Neither calculated nor measured, every value below is a machine-learned model's estimate of what the named method would find. Some random noise has been added.

The ML-predicted r2SCAN number for the interface segregation energy (referenced to the dopant inside the semiconductor, negative if the best interface site attracts it) of a single N atom replacing Si at the interface that Si(001) forms with Rh (remark: an idealized interface) is about -2.4 eV.
The ML-predicted r2SCAN prediction for the minimum segregation energy (interface minus semiconductor interior, at the most favourable site) of Ni at an interstitial site at the plane of contact between Pb (fcc) and Si(001) (remark: an idealized interface) is -0.86 eV.
For an interstitial Cr atom at the junction of HfGe and SiGe(001) (remark: an idealized interface), ML-predicted r2SCAN gives the segregation energy (final minus initial energy as the dopant leaves the semiconductor interior for the best interface site) as -2.2 eV.
The predicted interfacial segregation energy (energy at the preferred interface site, taking the semiconductor interior as zero) for a substitutional Ga atom at the buried interface of VSi2 (CrSi2 type)-covered Si(110) (remark: an idealized interface), using ML-predicted r2SCAN, is -0.60 eV.
Using ML-predicted r2SCAN, we find that the best-site segregation energy (interface minus semiconductor interior) for O at an interstitial site sitting between the CaGe film and the Si(110) surface (remark: an idealized interface) is -2.1 eV.
If you need the segregation energy (minimum dopant energy over interface sites minus its energy within the semiconductor) for an interstitial Zn atom at the interface of Ge(001) with an overlayer of CaSi (remark: an idealized interface), ML-predicted r2SCAN gives -2.5 eV.
For an interstitial Na atom placed at the Tl (hcp)-on-Si(001) interface (remark: an idealized interface), the segregation energy (minimum dopant energy over interface sites minus its energy within the semiconductor) expected from ML-predicted r2SCAN is -2.19 eV.
Property: solute segregation energy (energy with the dopant at its preferred interface site less that with it in the semiconductor); system: substitutional In on the Si site at the Si(111) face beneath a layer of Pt (remark: an idealized interface); ML-predicted r2SCAN value: -1.97 eV.
Method: ML-predicted r2SCAN; property: dopant segregation energy (best interface site relative to the semiconductor interior, negative if the interface is preferred); structure: the Mn interstitial at the junction of Pt2Ge and Si(111) (remark: an idealized interface); value: about -1.5 eV.
In the ML-predicted r2SCAN description of one Cu atom in an interstitial position at the boundary between SiGe(110) and a film of V3Pd (relaxed from COD 1523039) (remark: an idealized interface), the best-site segregation energy (interface minus semiconductor interior) is about -1.7 eV.
With exchange and correlation described by ML-predicted r2SCAN, the segregation energy for substitutional B on the Si site placed at the Hf3Si2-on-Si(111) interface (remark: an idealized interface) is -1.1 eV.
The ML-predicted r2SCAN result for the segregation energy (minimum dopant energy over interface sites minus its energy within the semiconductor) of the Pt_i defect at the junction of Y2Au and Si(110) (remark: an idealized interface) is -2.40 eV.
The ML-predicted r2SCAN number for the segregation energy (negative when the best interface site is more stable than a site inside the semiconductor) of Mg substituting for Si at the SiGe(001) face beneath a layer of YGe (remark: an idealized interface) is about -1.1 eV.
Note on Be occupying one Si site located at the SiGe(001)/Hf (hcp) boundary (remark: an idealized interface): segregation energy per dopant atom with ML-predicted r2SCAN is -1.99 eV.
